Estimated by a model fitted to DFT

When Cmcm CrB(010)/I-42d MgGeAs2(100) is calculated with ML-estimated r²SCAN+rVV10 (remark: this method failed a lab check: work of separation), the work of separation is 3.2 J/m². When I4/mmm TiGa3(101)/P4_2/mnm CoF2(101) is calculated with ML-estimated r²SCAN+rVV10 (remark: this method failed a lab check: work of separation), the work of separation is 1.3 J/m². When Pm-3n W(110)/Im-3m Cs(110) is calculated with ML-estimated r²SCAN+rVV10, the work of separation is 1 J/m². We ran ML-estimated r²SCAN+rVV10 on Pnma Bi2S3(100)/Pm-3m PbTiO3(100) and found that its work of separation is 0.5 J/m².